crystal  symmetry  system  method  VBM depth below vacuum [eV]
orthorhombic O7Sr3Zr2  Cmcm  (110)-oriented surface, from the bulk band edges  ML-HSE06  6.37
Ba2TiS4  P21/m  (011) surface, from the bulk band edges  ML-HSE06  5.35
MgYAuS3  Cmcm  (001) surface, from the bulk band edges  ML-r2SCAN  5.88
monoclinic PbSe4ThTl2  P2/m  (001)-oriented surface, from the bulk band edges  ML-HSE06  4.19
orthorhombic BBaPS4  Pnma  (001)-oriented surface, from the bulk band edges  ML-r2SCAN+rVV10  5.61
Fr2MnCl4  P4/mmm  (110) surface, from the bulk band edges  ML-HSE06  6.37
CdMgTe2  Cm  (010) surface, from the bulk band edges  ML-HSE06  6.06
Fr2TlCrF6  Fm-3m  (111) surface, from the bulk band edges  ML-HSE06  5.66
monoclinic CHgKS6Ti  C2/c  (001)-oriented surface, from the bulk band edges  ML-r2SCAN+rVV10  4.98
tetragonal Cu2FeS4Sn  I-42m  (101)-oriented surface, from the bulk band edges  ML-HSE06  6.07
monoclinic RbS4SrTa  P21/m  (100)-oriented surface, from the bulk band edges  ML-HSE06  5.53
monoclinic NbO5P  Cc  (010)-oriented surface, from the bulk band edges  ML-HSE06  10.13